Predictions of a model fitted to DFT for real and hypothetical materials (not calculations):

When monoclinic PuBaCl6 in C2/c, no. 15 is calculated with ML-r2SCAN+rVV10 (remark: without LO-TO splitting), the ω_max(Γ) is 296 1/cm. We ran ML-DFT-HSE06 on SiOS in I212121 and found that its predicted band gap is 4.98 eV. We ran ML-DFT-r2SCAN on hexagonal AlPtTi6 in P-6m2, no. 187 and found that its ω_p is 2.13 eV. We ran ML-DFT-r2SCAN on amorphous SiO2/HfO2 with an oxide layer of 50% Ag and 50% Mg (remark: a learned potential made the glass; this method failed a lab check; the HfO2 is largely crystalline) and found that its V_t shift is -0.789 V. We ran ML-r2SCAN+rVV10 on the Si3N4(0001) (β-silicon nitride type)/Sn(100) interface (remark: this method failed a lab check) and found that its work of separation W_sep is 0.84 J/m2. When Ti(0001) on LiGaO2(010) (β-NaFeO2 structure) is calculated with ML-r2SCAN+rVV10 (remark: this method failed a lab check), the work of separation W_sep is 3.23 J/m2. When a neutral I vacancy in Sn9I4Cl2O4 in P-1 (I-rich) is calculated with ML-DFT-r2SCAN, the energy of formation is 2.45 eV. We ran ML-DFT-HSE06 on Cs2O2 in Pnma and found that its electronic contribution to the dielectric constant is 2.92. We ran an ML model of the study of a defect (r2SCAN, against HSE06's band edges, with one trapped carrier's self-interaction removed) on Li on Pb's site in PbZrO3 in Pbam (remark: further charges may be stable) and found that its mid-gap defect formation energy in the most favourable chemical-potential limit is 0.19 eV. We ran ML-HSE06 + SOC on the Si0.59375Ge0.40625/Ge interface grown on GaAs(001) (remark: this method failed a lab check) and found that its ΔE_c (second layer relative to the first layer) is 0.37 eV. We ran ML-r2SCAN+rVV10 with HSE06 band edges on PdSe2(001) [Pbca]/Al5C3N(0001) [P63/mmc] and found that its ΔE_v (film relative to the substrate) is 0.25 eV. When a-Ge0.55Ca0.3Zr0.15O1.7 is calculated with ML-r2SCAN+rVV10 (remark: a learned potential made the glass), the elastic modulus is 77 GPa. When the (041) surface of Nb3AsN in Cmcm is calculated with an ML model of the study of adsorption in HSE06 (starting from r2SCAN's structures), the CO adsorption energy (HSE06) is -2.20 eV. When orthorhombic SnCaSe3 in Pnma, no. 62 is calculated with ML-r2SCAN+rVV10, the compression modulus is 52 GPa. When the ML BiOI/Hf(0001) interface is calculated with ML-r2SCAN+rVV10, the work of separation without relaxation is 1.00 J/m2. When the (010) surface of Zr2Ag in Pnma is calculated with ML-r2SCAN+rVV10, the workfunction is 3.99 eV. We ran ML-RPBE on the (110) surface of tetragonal Au11Co2Zr2 in I-4, no. 82 and found that its CH3 adsorption energy using the revised PBE functional of Hammer, Hansen and Nørskov is 0.78 eV. We ran ML-r2SCAN+rVV10 on cubic AuTeSe in P213, no. 198 and found that its rigidity modulus is 17.0 GPa. We ran ML-DFT-HSE06 on the (110) surface of cubic HfPtSr2O6 in Fm-3m, no. 225 (from the bulk band edges) and found that its valence band maximum below the vacuum level is 6.85 eV. We ran ML-DFT-r2SCAN on monoclinic Rh2GaNa3O6 in C2/m, no. 12 (temperature: 300) and found that its κ_L (avg., isotopically pure, 300 K, r2SCAN-BTE) is 13.2 W m-1 K-1. We ran ML-r2SCAN+rVV10 on AlInP2(112) [P-4m2] [zincblende (110)] on top of Ho2O3(100) [Ia-3] (remark: this method failed a lab check) and found that its work of separation W_sep is 1.45 J/m2. When the Se–Tc antisite pair in cubic TcCo2Se in Fm-3m, no. 225 (charge: 0) is calculated with ML-DFT-r2SCAN, the swap energy ΔE_swap for two nearby atoms is 1.73 eV. We ran ML-DFT-r2SCAN on tetragonal Cu4Ca2As3P in P4/mmm, no. 123 and found that its predicted band gap is 0.00 eV. We ran ML-DFT-r2SCAN on monoclinic Sc8YNi3O16 in Pm, no. 6 and found that its predicted band gap is 0.06 eV.